{"compound": "CsTlWCl6", "space_group": "P312, no. 149", "method": "ML-HSE06", "estimated VBM–CBM gap [eV]": 1.2}
{"compound": "Sr3Al2P4", "space_group": "C2/c, no. 15", "system": "neutral P vacancy defect, P-rich limit", "method": "ML-r2SCAN+rVV10", "formation enthalpy [eV]": 3.6}
{"compound": "bismuth oxychloride monolayer/PtTe", "method": "ML-r2SCAN+rVV10", "ideal work of separation (unrelaxed) [J/m^2]": 0.2}
{"compound": "Ba3MgP2N6", "space_group": "P-3m1, no. 164", "method": "ML-HSE06", "estimated VBM–CBM gap [eV]": 1.8}